# Predictions of a model fitted to DFT for materials that may not exist

Ge₂MnO₄ (Pbcn) / ML-r2SCAN+rVV10 / density 4.71 g/cm³
Mg₂HRhAl₄ (Amm2) / ML-r2SCAN / density 3.54 g/cm³
Sc₈O₃N₄ (P4₃32) / ML-r2SCAN / density 4.20 g/cm³
AgBTe₂ (I-42d) / ML-r2SCAN+rVV10 / density 6.53 g/cm³
CdBeSi₆B₂₂P₆ (P2₁) / ML-r2SCAN+rVV10 / density 3.00 g/cm³
CoZrLu (Imma) / ML-r2SCAN / density 9.05 g/cm³
C₆H₅IN₂O₂ (P-1) / ML-r2SCAN+rVV10 / density 2.38 g/cm³
Rb₂Te₂ (Pbam) / ML-r2SCAN / density 4.33 g/cm³